Estimates from a network trained on simulations for materials that may not exist:

Cs4Ca3Bi(CO3)4SeF3 (Pm) / ML-HSE06 hybrid DFT / predicted E<sub>g</sub>: 2.14 eV
Zr7Al14CdBi2O39 (Pmn21) / ML-HSE06 hybrid DFT / predicted E<sub>g</sub>: 4.73 eV
La2CdPdO6 (P21/c), La vacancy, in the growth that favours it most / ML-r²SCAN with HSE06 band edges (remark: further charges may be stable) / ΔH<sub>f</sub> (E<sub>F</sub> = E<sub>VBM</sub> + E<sub>g</sub>/2): 2.87 eV
B2 Bi1 Fe5 (I4/mcm) / ML-r2SCAN meta-GGA / ΔH<sub>f</sub>: 0.05 eV/atom
a-AsSeS (atomic ratio As:Se:S = 18:67:15) / ML-r²SCAN+rVV10 (remark: a learned potential made the glass) / material density: 3.97 g cm⁻³
I2 O2 Sr2 Zn1 (I4/mmm) / ML-HSE06 hybrid DFT / predicted E<sub>g</sub>: 3.11 eV
InAlO3 (R3c), interstitial H / an ML model of the study of a defect (r²SCAN, against HSE06's band edges) (remark: further charges may be stable) / ΔH<sub>f</sub> of the defect at E<sub>F</sub> = E<sub>VBM</sub> + E<sub>g</sub>/2 in its most favorable growth limit: 0.44 eV
Ni2 O1 Ti4 (R3m) / ML-r2SCAN meta-GGA (remark: without LO-TO splitting) / maximum zone-center phonon frequency (no LO-TO splitting): 481 cm^-1
TiCoSb (titanium cobalt antimonide) (F-43m), magnesium incorporated on the antimony sublattice (Mg<sub>Sb</sub>) / ML-r²SCAN with HSE06 band edges (remark: further charges may be stable) / trap level E<sub>t</sub> − E<sub>v</sub> (0/-): 0.17 eV
Ta2RuPtAlSb (P-1) / ML-r2SCAN meta-GGA / incompressibility: 190 GPa
La6 Rh1 Zn2(21-30) (P-62m) / ML-r2SCAN meta-GGA / work function φ: 2.78 eV
a-Si<sub>0.49</sub>Sr<sub>0.39</sub>Mg<sub>0.12</sub>O<sub>x</sub> / an ML model of a learned potential / mass density ρ<sub>m</sub>: 3.39 g cm⁻³
PdPtBe4 (F-43m), (100) surface / ML-r2SCAN meta-GGA / surface energy γ: 2.21 J/m2
Ge2 Pd1 Rb6 S8 (P-1), neutral rubidium-site vacancy (V<sub>Rb</sub>), Rb-rich / ML-r²SCAN+rVV10 / defect formation energy: 3.72 eV
Pt6 Ru1 Zn1(1 0 2) (P4/mmm) / an ML model of the study of adsorption in HSE06 (starting from r²SCAN's structures) / ΔE_H* (HSE06): -0.69 eV
Al4 Ga12 P15 Sb1 (R3m) / ML-r²SCANh / ΔH<sub>f</sub>: -0.57 eV/atom
CdSe (10-10) with an YRh overlayer / ML-r²SCAN with HSE06 band edges (remark: this method failed a lab check) / n-SBH: -0.37 eV
Ge (110) with an Au<sub>3</sub>Cu overlayer / ML-r²SCAN with HSE06 band edges (remark: this method failed a lab check) / n-SBH: 0.64 eV
La1 Se6 Y3 (P2<sub>1</sub>/m) / ML-r²SCAN+rVV10, without spin-orbit coupling, averaged at 300 K, over all directions / mean hole effective mass m<sub>h</sub>*: 0.65 m0
tetragonal Cu<sub>2</sub>WS<sub>4</sub> (001) grown on orthorhombic Rb<sub>2</sub>P<sub>3</sub> (111) / ML-r²SCAN+rVV10 with HSE06 band edges / VBO (film − the substrate): -1.77 eV
F8 Mn3 Na2(0001) (R-3m) / ML-r²SCAN+U / valence band maximum below the vacuum level: 4.32 eV
Bi4ClF18 (R3) / ML-HSE06 hybrid DFT / predicted E<sub>g</sub>: 1.66 eV
Ru (ruthenium) (P6<sub>3</sub>/mmc), isolated Cr solute atom / ML-r2SCAN meta-GGA / E<sub>sol</sub> relative to the pure solute element: 0.19 eV
a-Hf<sub>18.5</sub>Y<sub>17.8</sub>O<sub>63.7</sub> / ML-r²SCAN with HSE06's shift (remark: a learned potential made the glass; this method failed a lab check) / predicted optical band gap (Tauc): 5.49 eV
Mo1 O12 Os1 Sr4 Th1 Zn1 (P6<sub>3</sub>mc) / ML-r²SCAN+U+rVV10 / ΔH<sub>f</sub>: -2.73 eV/atom
crystalline HfTl/amorphous ZrO<sub>2</sub>, with 7 interfacial O atoms per nm² / ML-r2SCAN meta-GGA (remark: a learned potential made the glass) / work of separation W<sub>sep</sub> without relaxation: 3.92 J/m2
amorphous Si95Cr5 oxynitride with 30% N / ML-r²SCAN+rVV10 (remark: a learned potential made the glass) / E-modulus: 117 GPa
fcc Al (100)/cubic CaO (100) / ML-r²SCAN+rVV10 (remark: this method failed a lab check) / work of separation: 0.82 J/m2
PbN2I2 (C2/m) / ML-r²SCAN+rVV10 / ΔH<sub>f</sub>: -0.44 eV/atom
Au (001) deposited on V<sub>2</sub>O<sub>5</sub> (001) / ML-r²SCAN+rVV10 (remark: this method failed a lab check) / work of separation: 0.56 J/m2
Mg2ZrO4 (C2/m) / ML-r2SCAN meta-GGA / κ<sub>L</sub> (avg., isotopically pure, 300 K, r2SCAN-BTE): 13.2 W/m·K
ScPt3 on GaN(000-1) / ML-r2SCAN meta-GGA / specific interfacial energy: 1.15 J/m2